Machine-learning estimates, not calculations

With ML-HSE06, we obtain for B on Hf's site next to Se on O's site in monoclinic HfO2 (P21/c) (remark: shallow levels aren't counted) a (+1/−1) charge transition level below the CBM of 3.32 eV.